Approximate values: calculated results with some random noise added.

In the case of Bi replacing N at the interface between Al0.25Ga0.75N and the GaN(0001) substrate (2D concentration of 2.85×10¹⁴ atoms per cm²), the E_seg (relative to bulk Al0.25Ga0.75N) from approximate r2SCAN is about -0.5 eV.
In the approximate r²SCAN+rVV10 with HSE06 band edges description of 1L-ZrSeS/1L-GeSe (remark: unreliable, as it has next to no gap; this method failed a lab check: barrier for holes), the band offset VBM(GeSe) − VBM(ZrSeS) is 0.74 eV.
With the approximate HSE06 functional, the (+2/+1) thermodynamic transition level below the conduction band edge for a pair made of a Zn-on-Al substitution and a C-on-Al substitution in α-Al2O3 works out to 7.89 eV.
In this work, the segregation energy ΔE_seg vs. bulk for substitutional In on Si site 4 (6 Ti and 2 Si neighbors) in the film of the amorphous Ti0.50Si0.50/Si contact (sample 15) at the approximate r²SCAN (VASP, relaxed) level is about -1.54 eV.
Question: For the Pd(C) alloy at 900 K, what is the segregation energy at the most favourable site in approximate r2SCAN? Answer: -0.32 eV.
